# Neural-network predictions (not simulated directly)

The (110) surface plane of Y2NiO4 (yttrium nickel oxide) [No. 64] (from the bulk band edges) was studied in ML-HSE06 hybrid DFT, where its ionization energy equals 4.4 eV.
Within ML-HSE06 hybrid DFT, a (010)-oriented ordered ZrI2.5Cl0.5 surface [No. 38] (from the bulk band edges) is found to have an ionization energy of 4.7 eV.
Within ML-HSE06 hybrid DFT, the (01-12) surface plane of ReF3 (rhenium fluoride) [No. 167] (from the bulk band edges) is found to have an ionization energy of 7.0 eV.
Within ML-r2SCAN meta-GGA, a (13-1)-oriented C10H14O4 surface [No. 5] (from the bulk band edges) is found to have an ionization energy of 6.0 eV.
The (101) surface of YCuTeS [P21/c] (from the bulk band edges) was studied in ML-HSE06 hybrid DFT, where its ionization energy equals 5.3 eV.
The (100) surface of Rb2CaYbSb2 [P-4m2] (from the bulk band edges) was studied in ML-r²SCAN+rVV10, where its ionization energy equals 2.3 eV.
Within ML-HSE06 hybrid DFT, a (10-18)-oriented Al2SiTe surface [No. 164] (from the bulk band edges) is found to have an ionization energy of 5.0 eV.
Within ML-HSE06 hybrid DFT, the (101) surface of SrO2 [I4/mmm] (from the bulk band edges) is found to have an ionization energy of 5.2 eV.
a (20-1)-oriented Bi2(CrO4)3 surface [No. 15] (from the bulk band edges) was studied in ML-r2SCAN meta-GGA, where its ionization energy equals 7.7 eV.
a (110)-oriented FeGeS surface [No. 14] (from the bulk band edges) was studied in ML-r2SCAN meta-GGA, where its ionization energy equals 5.0 eV.
The (01-14) surface of Ba3CdNb2O9 [P-3m1] (from the bulk band edges) was studied in ML-HSE06 hybrid DFT, where its ionization energy equals 6.7 eV.
The (100) surface plane of Cs4K2Ga9F33 (cesium potassium gallium fluoride) [No. 33] (from the bulk band edges) was studied in ML-HSE06 hybrid DFT, where its ionization energy equals 10.2 eV.
Within ML-HSE06 hybrid DFT, a (010)-oriented CdTiSiO5 surface [No. 15] (from the bulk band edges) is found to have an ionization energy of 8.5 eV.
Within ML-HSE06 hybrid DFT, a (100)-oriented Ba5Ta6Nb6As6O44 surface [No. 107] (from the bulk band edges) is found to have an ionization energy of 6.8 eV.
Within ML-r2SCAN meta-GGA, a (110)-oriented YAgOTe surface [No. 129] (from the bulk band edges) is found to have an ionization energy of 4.5 eV.
Within ML-HSE06 hybrid DFT, the (20-1) surface of Na2LaCeSe4 [P2/m] (from the bulk band edges) is found to have an ionization energy of 4.6 eV.